Approximate values: calculated results with some random noise added.

We report the approximate HSE06 top of the highest hop in which the guest moves for Vac_O-mediated N_O diffusion in rhombohedral LaAlO3 (+1 charge state) as 1.00 eV.
According to approximate HSE06, the binding energy (positive if they attract) (Sr_Hf(-2) + Zr_Hf(0) → Sr_Hf–Zr_Hf(-2)) for Sr on Hf's site next to Zr on Hf's site in monoclinic HfO2 (P21/c) equals -0.25 eV.
For the binding energy (positive if they attract) (between neutral defects) for the (Li_i–Na_Zn) defect complex in B4 ZnO (remark: a level of Na_Zn may be missing), the approximate HSE06 value is about 3.3 eV.
For the binding energy (positive if they attract) (between neutral defects) of Ga on Si's site next to P on Ge's site in zinc-blende SiGe (F-43m, an ordered alloy), approximate HSE06 yields 2.08 eV.
Approximate HSE06 predicts the partition energy (inside Ge less inside Si) for Be incorporated on Ge or Si sites at the boundary between the Ge layer and the underlying Si(001) (1.69×10¹⁴/cm²) to be -1.47 eV.
For a Σ27(552) grain boundary in Mo with O in hole 3 and its roomy atom taken out and S for its tight atom, approximate r2SCAN gives the segregation energy per defect as about -2.44 eV.
We consider an Ir3V/amorphous HfO2 gate stack (remark: a learned potential made the glass), for which the approximate r2SCAN unrelaxed work of separation is about 2.4 J/m².
The approximate r2SCAN (Ansatz, mesh ang: 32) functional places the segregation energy per defect for a Σ5 twist (100) grain boundary in Co with F in hole 3 and N for its roomy atom and B for its tight atom at about -1.2 eV.
System: Vac_Ir-mediated Ta_Ir diffusion in fcc Ir; functional: approximate r2SCAN; solute-vacancy binding energy (positive if they attract): -0.15 eV.
When zinc in titanium at 750 K is treated with approximate r2SCAN, the segregation energy at the deepest site is -0.2 eV.
Modelling the β-AlIn0.25Ga0.75O3/β-Al0.5Ga1.5O3 interface on β-Ga2O3(010) (remark: this method failed a lab check: barrier for holes) with approximate dielectric-dependent hybrid+SOC, one finds that the hole barrier from the first layer into the second is -0.01 eV.
We report the approximate dielectric-dependent hybrid+SOC hole barrier from the first layer into the second for the CaZr0.25Sn0.75O3/SrTiO3 interface on SrTiO3(001) as about -1.1 eV.
Approximate r2SCAN+rVV10 puts the unrelaxed work of separation for Ga(010)/monolayer InSe at about 0.33 J/m².
The short answer is that the approximate r2SCAN unrelaxed work of separation for a largely disordered CaNi/amorphous Al2O3 gate stack, with 7 interfacial O atoms per nm² (remark: a learned potential made the glass) is about 2.49 J/m².
According to approximate r2SCAN (Ansatz, on VASP's structure), the segregation energy from the bulk for the S_Si impurity at film site 1 in wide sample 4 of the Si/a-Ti0.50Si0.50 interface (local coordination 2 Ti + 4 Si) equals about -2.75 eV.
Result for the aluminum dopant replacing silicon at site 2 of plane 2, next to 1 Ti, 2 Ge and 2 Si atoms, at the interface between Si0.5Ge0.5 and amorphous Ti0.50(Si,Ge)0.50 (sample 2), approximate HSE06 (VASP, unrelaxed) level, segregation energy from the bulk: -0.91 eV.
Note that the approximate HSE06 binding energy (positive if they attract) (between neutral defects) for Sc on Al's site next to Sc on Al's site in wurtzite AlN (P63mc) is about 0.1 eV.
The transition level above valence band (0/-1) that approximate HSE06 assigns to Mg_Al in θ-Al2O3 (C2/m) is 0.54 eV.
